{"compound": "Ir3 Ta1 Zr2", "space_group": "Immm", "method": "ML-DFT-r2SCAN", "Drude plasma energy ħΩ_p [eV]": 3.8}
{"compound": "Y5C2As4", "space_group": "Pm", "method": "ML-r²SCAN+rVV10", "Drude plasma energy ħΩ_p [eV]": 2.4}
{"compound": "Al1 La2 Zn2", "space_group": "Immm", "method": "ML-r²SCAN, from the Fermi surface", "mean plasma frequency [eV]": 3.4}
{"compound": "Zr3Mo29Pt3Au", "space_group": "Pmc21", "method": "ML-r²SCAN, from the Fermi surface", "mean plasma frequency [eV]": 3.4}
{"compound": "Dy6AuSe5", "space_group": "C2/m", "method": "ML-DFT-r2SCAN", "r2SCAN plasma frequency [eV]": 2.5}
{"compound": "As1 Ni7 P2", "space_group": "Cm", "method": "ML-DFT-r2SCAN", "Drude plasma energy ħΩ_p [eV]": 3.4}
{"compound": "Ca1 F2 Ni1", "space_group": "Cmcm", "method": "ML-DFT-r2SCAN", "Drude plasma energy ħΩ_p [eV]": 1.7}
{"compound": "Al1 Se6 Ta3", "space_group": "P63/mcm", "method": "ML-r²SCAN+rVV10", "Drude plasma energy ħΩ_p [eV]": 1.3}